Machine-learning estimates, not calculations

| Formula | Case | Functional | Result |
|---|---|---|---|
| 4H-SiC | magnesium at a silicon site paired with a tin atom occupying a carbon site | ML-HSE06 | defect-pair binding energy for Mg_Si(0) + Sn_C(+1) → Mg_Si–Sn_C(+1) 2.36 eV |
| monoclinic HfO2 | Mo_Hf-V_Hf complex | ML-predicted HSE06 | pair binding energy (Mo_Hf(+1) + v_Hf(-4) → Mo_Hf–v_Hf(-3)) 1.35 eV |